Estimates for ideal, clean interfaces

- YbHg(111) (Pm$\bar{3}$m) on top of HoHg(100) (Pm$\bar{3}$m): ML-r²SCAN+rVV10 W$_{sep}$ 2.36 J/m²
- lead(100) (Fm$\bar{3}$m) on top of titanium monoselenide (10$\bar{1}$0) (P6$_3$/mmc): ML-r²SCAN+rVV10 W$_{sep}$ 0.67 J/m²
- Pt$_2$Ge$_3$(100) (Pnma) on top of sodium sulfide (111) (Fm$\bar{3}$m): ML-r²SCAN+rVV10 (remark: this method failed a lab check: work of separation) W$_{sep}$ 0.66 J/m²
- P4/mmm MnPt(110) on I4/mcm CoSn2(110): ML-r²SCAN+rVV10 W$_{sep}$ 2.59 J/m²
- nickel(100) (Fm$\bar{3}$m) on top of holmium monosulfide (100) (Fm$\bar{3}$m): ML-r²SCAN+rVV10 W$_{sep}$ 2.33 J/m²
- vanadium aluminum carbide (0001) (P6$_3$/mmc) on top of Pt$_2$Te$_3$(0001) (R$\bar{3}$m): ML-r²SCAN+rVV10 W$_{sep}$ 2.29 J/m²
- dihafnium silicide (101) (I4/mcm) on top of molybdenum disilicide (001) (I4/mmm): ML-r²SCAN+rVV10 W$_{sep}$ 3.74 J/m²
- calcium fluoride (111) (Fm$\bar{3}$m) on top of sodium iodide (100) (Fm$\bar{3}$m): ML-r²SCAN+rVV10 W$_{sep}$ 0.24 J/m²
- R-3m Ba3V2O8(0001) on P-3m1 HfS2(0001): ML-r²SCAN+rVV10 W$_{sep}$ 0.27 J/m²
- tantalum hemicarbide (0001) (P$\bar{3}$m1) on top of manganese aluminum (201) (P4/mmm): ML-r²SCAN+rVV10 W$_{sep}$ 4.07 J/m²
- Pm-3m CoGa(110) on Pm-3m PrB6(111): ML-r²SCAN+rVV10 W$_{sep}$ 2.11 J/m²
- calcium selenide (100) (Fm$\bar{3}$m) on top of silver hexafluoroantimonate (100) (Ia$\bar{3}$): ML-r²SCAN+rVV10 W$_{sep}$ 0.85 J/m²
- LaCu$_2$(10$\bar{1}$1) (P6/mmm) on top of Nb$_4$N$_5$(100) (I4/m): ML-r²SCAN+rVV10 W$_{sep}$ 2.36 J/m²
- La$_4$Ti$_3$O$_{12}$(0001) (R$\bar{3}$) on top of molybdenum diselenide (0001) (P6$_3$/mmc): ML-r²SCAN+rVV10 W$_{sep}$ 0.46 J/m²
- Fe$_3$Al$_2$Si$_4$(010) (Cmcm) on top of bismuth oxytelluride (103) (I4/mmm): ML-r²SCAN+rVV10 (remark: this method failed a lab check: work of separation) W$_{sep}$ 1.85 J/m²
- silver copper sulfide (010) (Cmcm) on top of strontium hydride chloride (001) (P4/nmm): ML-r²SCAN+rVV10 W$_{sep}$ 0.39 J/m²